These calculated values have been blurred a little, so none is exact.

For the metastable transition level below conduction band (-3/-4) for a complex of a substitutional Mg impurity at the Hf site and a substitutional Si impurity at the Hf site in HfZrO4 (Pc, No. 7, long-range-ordered alloy) (remark: some electrons of Mg_Hf–Si_Hf(-4) may be the host's own; Mg_Hf–Si_Hf(-4) may not be converged), the approximate HSE value is 0.3 eV.
If approximate HSE is used for a complex of a substitutional Ba impurity at the Hf site and a substitutional N impurity at the O site in monoclinic HfO2, the resulting metastable transition level below conduction band (+2/+1) is about 3.6 eV.
The metastable transition level below conduction band (+2/+1) for a complex of a substitutional Nb impurity at the Ti site and the O vacancy in rutile TiO2 (remark: sensitive to the host's soft mode), according to approximate HSE, is about 0.9 eV.
The approximate HSE functional places the metastable transition level below conduction band (+2/+1) for F on O's site next to N on O's site in HfZrO4 (Pc, an ordered alloy) at about 3.81 eV.
If you need the metastable transition level below conduction band (+1/0) for a complex of a substitutional F impurity at the O site and a substitutional N impurity at the O site in anatase TiO2, approximate HSE gives about 2.34 eV.
Within approximate HSE, the metastable transition level below conduction band (-1/-2) for a complex of a substitutional Mg impurity at the Hf site and a substitutional Zr impurity at the Hf site in m-HfO2 comes to about 5.1 eV.
We report the approximate HSE metastable transition level below conduction band (-2/-3) for a complex of a substitutional Ge impurity at the Y site and H at an interstitial site in cubic Y2O3 (Ia-3, No. 206) as about -0.62 eV.
Approximate HSE metastable transition level below conduction band (+1/0) for a complex of interstitial O and interstitial O in HfZrO4 (Pc, No. 7, long-range-ordered alloy): 4.40 eV.
The approximate HSE result for the metastable transition level below conduction band (-1/-2) of a complex of a substitutional Zr impurity at the Hf site and interstitial O in monoclinic HfO2 (P21/c, No. 14) is 3.44 eV.
[approximate HSE] The metastable transition level below conduction band (+5/+4) for a complex of a substitutional N impurity at the O site and the O vacancy in anatase TiO2 (I41/amd, No. 141) (remark: a level of N_O–v_O may be missing) is about 1.53 eV.
The approximate HSE metastable transition level below conduction band (+2/+1) for a complex of a substitutional S impurity at the O site and a substitutional Y impurity at the Hf site in monoclinic HfO2 (P21/c, No. 14) (remark: a level of S_O–Y_Hf may be missing) is about 4.41 eV.
Approximate HSE | a complex of a substitutional C impurity at the O site and Cu at an interstitial site in monoclinic HfO2 (remark: a level of C_O–Cu_i may be missing) | metastable transition level below conduction band (+3/+2) | 2.9 eV
The entry for a complex of a substitutional Sn impurity at the Ga site and the O vacancy in β-Ga2O3 records the approximate HSE metastable transition level below conduction band (+2/+1) as about 3.3 eV.
The approximate HSE data give the metastable transition level below conduction band (0/-1) for a complex of a substitutional Ca impurity at the Hf site and H at an interstitial site in m-HfO2 as 4.8 eV.
The metastable transition level below conduction band (-2/-3) that approximate HSE assigns to F on O's site next to a vacancy of O in cubic Sc2O3 (Ia-3) is -0.32 eV.
